A fitted model's guesses for known or invented materials (not simulated directly).

amorphous Si$_{28.6}$La$_{6.5}$Ta$_{1.1}$O$_{51.6}$N$_{12.1}$ / an ML model of a learned potential / density: 3.4 g/cm³